Estimates for ideal, clean interfaces

Formula, Method, Remark, Interfacial work of separation [J/m^2]
Ir(111) on a wurtzite-structured BeO(11−20) substrate, surrogate r²SCAN+rVV10, this method failed a lab check: a work of adhesion's change between two substrates, 0.84
R-3c LaCuO3(01-12) on Pm-3m NbIr3(100), surrogate r²SCAN+rVV10, -, 5.72
Al(110)/AlNbO4(001) interface, surrogate r²SCAN+rVV10, this method failed a lab check: work of separation, 0.68
P6/mmm NbAu2(11-20) on I41/amd Mo2N(100), surrogate r²SCAN+rVV10, -, 3.66
LuIr2(111)/TiGe2(010) interface, surrogate r²SCAN+rVV10, -, 3.87
P4/mmm MnAl(001) on Pnma Sb2Se3(100), surrogate r²SCAN+rVV10, this method failed a lab check: work of separation, 1.97
LiZn(100)/RbF(100) interface, surrogate r²SCAN+rVV10, this method failed a lab check: work of separation, 0.48
Nb5B6(010)/CdF2(111) interface, surrogate r²SCAN+rVV10, this method failed a lab check: work of separation, 2.17